Dy3Si3O10F (space group P21/c, monoclinic) by ML-r²SCAN shifted to the HSE06 gap → birefringence at long wavelengths 0.0265
Cd2PO3Sb (space group Immm, orthorhombic) by ML-r²SCAN shifted to the HSE06 gap → birefringence at long wavelengths 0.219
La2AgGaS5 (space group Cmc21, orthorhombic) by ML-r²SCAN shifted to the HSE06 gap → birefringence at long wavelengths 0.044
PbCo2(PO4)2 (space group R3m) by ML-r²SCAN+U shifted to the HSE06 gap → birefringence at long wavelengths 0.0117
Na2In2B2P4O16(OH)2 (space group P-1, triclinic) by ML-r²SCAN shifted to the HSE06 gap → birefringence at long wavelengths 0.0204
Na4Ni3Sb2O10 (space group C2/m) by ML-r²SCAN+U shifted to the HSE06 gap → birefringence at long wavelengths 0.080
Cs2HgO2 (space group P-1, triclinic) by ML-r²SCAN+rVV10 shifted to the HSE06 gap → birefringence at long wavelengths 0.226
C13H9Cl2Sr5O2Br (space group P-1) by ML-r²SCAN+rVV10 shifted to the HSE06 gap → birefringence at long wavelengths 0.157
Li3CuBr4 (space group I-42m) by ML-r²SCAN+rVV10 shifted to the HSE06 gap → birefringence at long wavelengths 0.0056
MgGeSb2Te5 (space group P1) by ML-r²SCAN+rVV10 shifted to the HSE06 gap → birefringence at long wavelengths 0.64
BaIn2(P2O7)2 (space group C2/c, monoclinic) by ML-r²SCAN shifted to the HSE06 gap → birefringence at long wavelengths 0.0189
SrCdSnO4 (space group Imma, orthorhombic) by ML-r²SCAN shifted to the HSE06 gap → birefringence at long wavelengths 0.041
Sr3Al2GaBi3O12 (space group P-1, triclinic) by ML-r²SCAN shifted to the HSE06 gap with spin–orbit coupling → birefringence at long wavelengths 0.061
Sr3CaPa2P6 (space group C2/m, monoclinic) by ML-r²SCAN+rVV10 shifted to the HSE06 gap → birefringence at long wavelengths 0.228
KCdBiF6 (space group P-6, hexagonal) by ML-r²SCAN shifted to the HSE06 gap with spin–orbit coupling → birefringence at long wavelengths 0.0157
Al2V2CrF15 (space group Pbcn, orthorhombic) by ML-r²SCAN+U shifted to the HSE06 gap → birefringence at long wavelengths 0.0161
Au2Se3 (space group P21212, orthorhombic) by ML-r²SCAN+rVV10 shifted to the HSE06 gap → birefringence at long wavelengths 1.00
NiVO3F (space group P21) by ML-r²SCAN shifted to the HSE06 gap → birefringence at long wavelengths 0.241
LiTlThS3 (space group Cmcm) by ML-r²SCAN+rVV10 shifted to the HSE06 gap → birefringence at long wavelengths 0.097
CaCrF6 (space group Pnn2, orthorhombic) by ML-r²SCAN+U shifted to the HSE06 gap → birefringence at long wavelengths 0.0270
MgSnAsP (space group Cc, monoclinic) by ML-r²SCAN shifted to the HSE06 gap → birefringence at long wavelengths 0.055
Ba4P2BrCl (space group P2/m, monoclinic) by ML-r²SCAN+rVV10 shifted to the HSE06 gap → birefringence at long wavelengths 0.0179
Pr2OS2 (space group P21/c, monoclinic) by ML-r²SCAN+rVV10 shifted to the HSE06 gap → birefringence at long wavelengths 0.065
SrHf4(PO4)6 (space group R-3, rhombohedral) by ML-r²SCAN shifted to the HSE06 gap → birefringence at long wavelengths 0.0095
O12H19NNiB (space group P-1, triclinic) by ML-r²SCAN+rVV10 shifted to the HSE06 gap → birefringence at long wavelengths 0.061
Ca4SiI4 (space group C2/m, monoclinic) by ML-r²SCAN+rVV10 shifted to the HSE06 gap → birefringence at long wavelengths 0.125
Ag2In2SnS6 (space group Cc) by ML-r²SCAN shifted to the HSE06 gap → birefringence at long wavelengths 0.038
Ca4GeSiO8 (space group P21/m, monoclinic) by ML-r²SCAN+rVV10 shifted to the HSE06 gap → birefringence at long wavelengths 0.0240
PbSnSe2 (space group Pmc21, orthorhombic) by ML-r²SCAN+rVV10 shifted to the HSE06 gap → birefringence at long wavelengths 0.210
AgICl4 (space group C2/c, monoclinic) by ML-r²SCAN+rVV10 shifted to the HSE06 gap → birefringence at long wavelengths 0.45
CaCr2O6 (space group C2/m) by ML-r²SCAN+U shifted to the HSE06 gap → birefringence at long wavelengths 0.220
NH4TcO4 (space group I41/a, tetragonal) by ML-r²SCAN+rVV10 shifted to the HSE06 gap → birefringence at long wavelengths 0.0186